Estimates, from a fitted model

# ML-estimated fundamental band gap [eV]; ML-estimated Young modulus [GPa]; ML-estimated shear modulus [GPa]
ordered Cs0.5K0.5AsSe4, 1.90 20.1 7.9
KAsS2 (P1), 2.21 20.1 7.8
Hg0.98Li0.02ZnF3, 3.77 67 25
Li1.8Na0.2SO4, 7.93 55 23
Cd3Rb2Si2Se8, 2.56 30.6 12
Zn0.99Ga0.01As0.01S0.99, 3.53 87 33
Eu5Ge2P6 (Pbam), 0.81 78 32
Cd0.7Pb0.3I2, 2.85 21.4 8
GaP0.92Sb0.08, 2.01 129 52
Sc4Tl6Sn3P6S24, 2.01 38.4 15
Cs1.25Bi7.25Pb3.5Se14.1S0.9, 0.43 48.0 19
Cu2ZnSnS3.14Se0.86, 1.44 74 28
ZnInAsO, 1.00 80 31
VO1.9Se0.1 (P63/mmc), 0.65 154 60
Mg9La2Si3Sb12, 0.72 56 22
Cu1.72Zn1.16Sn0.99Se3.6S0.4, 1.06 66 25
GdCsSe3O8, 4.48 42.2 17
NiTe3P, 0.62 44.2 17
Cd0.06Ga0.8Sb0.94Te0.2, 0.66 68 27
CoVTeO6, 2.06 112 44
TbH2Br0.01N0.99O5, 4.55 60 23
Sb1.76Cu0.24S3, 1.24 41.0 17
FeGd2Br6Cl2, 3.01 27.5 11
Gd8Ge4H6O23, 5.58 138 53